Surrogate-model predictions for materials that may not exist (not first-principles results)

Task: estimate the ML-RPBE result for the (10-10) hexagonal GeN3V4 surface (P6_3/mmc).
Answer: adsorption energy of O by RPBE -0.88 eV

Task: estimate the ML model of the study of adsorption in HSE06+D4 (starting from r2SCAN's structures) result for the (111) cubic Hf4Ir2N surface (Fd-3m).
Answer: adsorption energy of H by HSE06+D4 -1.32 eV

Task: estimate the ML model of the study of adsorption in HSE06+D4 (starting from r2SCAN+rVV10's structures) result for the (001) tetragonal Al2GeHgSb4 surface (I-42m).
Answer: adsorption energy of O by HSE06+D4 0.09 eV

Task: estimate the ML model of the study of adsorption in HSE06+D4 (starting from r2SCAN's structures) result for the (111) tetragonal AlBeNdO4 surface (I4mm).
Answer: adsorption energy of H by HSE06+D4 0.60 eV

Q: What does an ML model of the study of adsorption in HSE06+D4 (starting from r2SCAN+rVV10's structures) give for the (10-1) monoclinic As2Ca2Fe2Ga14Sb17 surface (Cm)?
A: The adsorption energy of COOH by HSE06+D4 is -1.14 eV.

Q: What does an ML model of the study of adsorption in HSE06+D4 (starting from r2SCAN+rVV10's structures) give for the (111) surface of Sc2SnSe4 (Fd-3m)?
A: The adsorption energy of S by HSE06+D4 is -0.57 eV.

Task: estimate the ML-RPBE result for the (001) tetragonal ordered MgGa0.5In1.5 surface (P4/mmm).
Answer: adsorption energy of H by RPBE 0.33 eV

Q: What does an ML model of the study of adsorption in HSE06+D4 (starting from r2SCAN's structures) give for the (110) surface of BaPt2Al2 (P4/nmm)?
A: The adsorption energy of O by HSE06+D4 is -1.79 eV.

Q: What does ML-r²SCAN give for the (10-10) hexagonal GePt3Te2 surface (P6_3/mmc)?
A: The adsorption energy of H by r2SCAN is -0.31 eV.

Task: estimate the ML-RPBE result for the (31-1) monoclinic C5ScTa5 surface (C2/m).
Answer: adsorption energy of N by RPBE -1.80 eV

Q: What does ML-r²SCAN give for the (100) monoclinic Hf2InPd surface (P2_1/m)?
A: The adsorption energy of H by r2SCAN is -0.73 eV.

Q: What does an ML model of the study of adsorption in HSE06 (starting from r2SCAN's structures) give for the (211) A15 SbTa3 surface?
A: The adsorption energy of H by HSE06 is -1.18 eV.

Q: What does ML-RPBE give for the (100) surface of Nb4FeNi (P4/mcc)?
A: The adsorption energy of H by RPBE is -0.77 eV.

Task: estimate the ML-r²SCAN result for the (112) tetragonal Be2InPd5Pt3 surface (P4/mmm).
Answer: adsorption energy of H by r2SCAN -0.67 eV

Task: estimate the ML-RPBE result for the (001) orthorhombic B6In2Mn surface (Pbam).
Answer: adsorption energy of C by RPBE 3.60 eV

Task: estimate the ML-RPBE result for the (0001) trigonal FeMo4S8 surface (P3m1).
Answer: adsorption energy of H by RPBE 0.11 eV

Q: What does ML-RPBE give for the (112) surface of TaFeB (Pmma)?
A: The adsorption energy of C by RPBE is 1.07 eV.

Q: What does ML-BEEF-vdW, on RPBE's structures give for the (211) tetragonal Hf3Si2 surface (P4/mbm)?
A: The adsorption energy of S by BEEF-vdW is -3.34 eV.

Task: estimate the ML model of the study of adsorption in HSE06 (starting from r2SCAN's structures) result for the (01-11) trigonal CoFeSb2 surface (P-3m1).
Answer: adsorption energy of H2O by HSE06 -0.43 eV

Q: What does ML-BEEF-vdW, on RPBE's structures give for the (100) surface of ZnIn2Ga6 (P2/m)?
A: The adsorption energy of CO by BEEF-vdW is -0.05 eV.

Task: estimate the ML model of the study of adsorption in HSE06+D4 (starting from r2SCAN's structures) result for the (001) tetragonal CdP2 surface (P4_32_12).
Answer: adsorption energy of CO by HSE06+D4 -0.31 eV

Task: estimate the ML-RPBE result for the (001) monoclinic AlFeLa surface (C2/m).
Answer: adsorption energy of H by RPBE -0.45 eV

Task: estimate the ML model of the study of adsorption in HSE06 (starting from r2SCAN's structures) result for the (120) orthorhombic C6Cr11Fe12 surface (Pca2_1).
Answer: adsorption energy of H by HSE06 -0.97 eV

Task: estimate the ML-RPBE result for the (10-10) trigonal CuNiSb2 surface (P-3m1).
Answer: adsorption energy of H by RPBE 0.15 eV